# Properties predicted by machine learning for possibly hypothetical materials (not simulated directly)

Calculations on CaGa$_2$TeO$_3$ (P1, no. 1) with ML-DFT-r2SCAN yield an estimated E$_g$ of 2.35 eV.